Surrogate-model predictions

ML-estimated r2SCAN+rVV10 predicts that Hf3Te2 (001) (I4/mmm) on top of IrGe (011) (Pnma) has a work of separation of 0.64 J/m².

ML-estimated r2SCAN+rVV10 gives Er (0001) (P6_3/mmc) on top of BaAgSb (10-10) (P6_3/mmc) (remark: this method failed a lab check: work of separation) a work of separation of 1.23 J/m².

ML-estimated r2SCAN+rVV10 predicts that NdCd (110) (Pm-3m) on top of GdScO3 (100) (Pnma) (remark: this method failed a lab check: work of separation) has a work of separation of 1.76 J/m².

ML-estimated r2SCAN+rVV10 gives NiAl (110) on a Pd2Si (0001) substrate (remark: this method has passed no lab check, and failed one on pairs that react) a work of separation of 2.97 J/m².

ML-estimated r2SCAN+rVV10 gives TaSi2 (10-11) (P6_422) on top of VB2 (10-11) (P6/mmm) a work of separation of 3 J/m².

ML-estimated r2SCAN+rVV10 gives Pd (111) (Fm-3m) on top of Nb2Se (100) (C2/m) a work of separation of 3.16 J/m².

ML-estimated r2SCAN+rVV10 predicts that TaN (10-11) (P-6m2) on top of MgSc2S4 (110) (Fd-3m) (remark: this method failed a lab check: work of separation) has a work of separation of 1.86 J/m².

ML-estimated r2SCAN+rVV10 predicts that Fe2B (001) (I4/mcm) on top of Zr3Si (100) (P4_2/n) has a work of separation of 3.81 J/m².

ML-estimated r2SCAN+rVV10 predicts that Bi2Te3 (0001) (R-3m) on top of GdTaO4 (001) (P2/c) has a work of separation of 0.3 J/m².

ML-estimated r2SCAN+rVV10 predicts that I41/amd YPO4(100) on P42/mnm MgF2(100) has a work of separation of 0.83 J/m².

ML-estimated r2SCAN+rVV10 predicts that Co2AlSi2 (0001) (P-3m1) on top of K2Te (111) (Fm-3m) (remark: this method failed a lab check: work of separation) has a work of separation of 0.46 J/m².

ML-estimated r2SCAN+rVV10 predicts that NbPd3 (101) (I4/mmm) on top of FePd (101) (P4/mmm) has a work of separation of 3.95 J/m².

ML-estimated r2SCAN+rVV10 predicts that La (111) on a 4H-type SiC (11−20) substrate (remark: this method failed its lab check) has a work of separation of 2.93 J/m².

ML-estimated r2SCAN+rVV10 predicts that BaZrO3 (100) (Pm-3m) on top of FeSe2 (001) (Pnnm) has a work of separation of 0.73 J/m².

ML-estimated r2SCAN+rVV10 predicts that LuN (100) (Fm-3m) on top of Mg2PN3 (100) (Cmc2_1) has a work of separation of 0.87 J/m².

ML-estimated r2SCAN+rVV10 predicts that BaMoO3 (111) (Pm-3m) on top of NdB6 (111) (Pm-3m) has a work of separation of 2.76 J/m².

ML-estimated r2SCAN+rVV10 gives CaAl4O7 (100) (C2/c) on top of FeAs2 (010) (Pnnm) a work of separation of 0.73 J/m².

ML-estimated r2SCAN+rVV10 gives ZrAl3 (001) (I4/mmm) on top of RbTbSe2 (10-11) (R-3m) (remark: this method failed a lab check: work of separation) a work of separation of 0.63 J/m².

ML-estimated r2SCAN+rVV10 predicts that HfTe2 (0001) (P-3m1) on top of Rh (100) (Fm-3m) has a work of separation of 1.68 J/m².

ML-estimated r2SCAN+rVV10 gives Pd (001) on a Mo2C (110) substrate (remark: this method has passed no lab check, and failed one on pairs that react) a work of separation of 4.21 J/m².

ML-estimated r2SCAN+rVV10 predicts that Pt (001) on a ZnTiO3 (0001) substrate (remark: this method failed a lab check: a work of adhesion's change between two substrates) has a work of separation of 1.22 J/m².

ML-estimated r2SCAN+rVV10 predicts that P63/mmc Er(0001) on P42/nmc HfO2(101) (remark: this method failed a lab check: work of separation) has a work of separation of 2.3 J/m².

ML-estimated r2SCAN+rVV10 predicts that SrNbO3 (100) (Pnma) on top of Ru5Si3 (110) (Pbam) has a work of separation of 3.09 J/m².

ML-estimated r2SCAN+rVV10 gives Ni (111) (Fm-3m) on top of MoO2 (10-1) (P2_1/c) a work of separation of 1.79 J/m².